AlBN2 (Pmc21) by ML-HSE => high-frequency dielectric constant 4.32
BaO (Fm-3m) by ML-r2SCAN and r2SCAN+rVV10 => high-frequency dielectric constant 3.97